# Machine-learning estimates for materials that may not exist

Calculations on Sn16.1Si7.1W5.5Y3.5O67.9 glass with ML-DFT-r2SCAN (remark: a learned potential made the glass) yield a low-frequency dielectric constant of 11.6.
With ML-DFT-r2SCAN, we obtain for non-crystalline WO3–SnO2–Al2O3–HfO2 (34.1 mol% WO3, 28.4 mol% SnO2, 13.6 mol% Al2O3, 23.9 mol% HfO2) (remark: a learned potential made the glass) a low-frequency dielectric constant of 12.1.